Estimated by a model fitted to DFT

Within ML-r2SCAN+rVV10, a CaCrO₄(110)/t-HfO₂(101) junction is found to have a work of separation (WoS) of 1.02 J/m^2.
a PdCoO₂(0001)/ScAl₃(100) junction was studied in ML-r2SCAN+rVV10, where its work of separation (WoS) equals 5.5 J/m^2.
a Mo₃Si(100)/TiAl(101) junction was studied in ML-r2SCAN+rVV10, where its work of separation (WoS) equals 4.09 J/m^2.
Within ML-r2SCAN+rVV10, a WSi₂(110)/Ge(110) junction (remark: this method failed a lab check: work of separation) is found to have a work of separation (WoS) of 2.25 J/m^2.